Learned estimates of DFT results for known or invented materials.

[ML-r²SCAN] Sn₂VSc₃C₂ (space group P3m1, no. 156): bulk modulus B = 112 GPa
[ML-r2SCAN+rVV10] Al(111)/CdCN₂(01-12), coincidence cell 2 (remark: this method failed a lab check): work of separation = 0.86 J/m²
[ML-r2SCAN+U] barite-type CrBaO₄ (remark: without LO-TO splitting): highest optical phonon frequency at Γ = 976 1/cm
[ML-r2SCAN with HSE06 band edges] Ga₄GeO₈ (space group C2/m, no. 12), gallium-site tin (Sn(Ga)), at the allowed chemical potentials that minimize its formation energy (remark: further charges may be stable): formation energy for E_F in the middle of the band gap = -0.53 eV
[ML-HSEsol] Al₂GaInS₆ (space group Pm, no. 6): estimated E_gap = 3.14 eV
[ML-r²SCAN] amorphous SiO2/HfO2 with an oxide layer of 75% Ba and 25% Sm (remark: a learned potential made the glass; this method failed a lab check; the HfO2 is largely crystalline): ΔV_th = -1.187 V
[ML-r2SCAN+rVV10] Fm-3m PbS(100) on P-6m2 WC(10-10) (remark: this method failed a lab check): work of separation = 0.98 J/m²
[ML-r²SCAN] Zn₅La (space group P6/mmm, no. 191), (11-22) facet: workfunction = 3.71 eV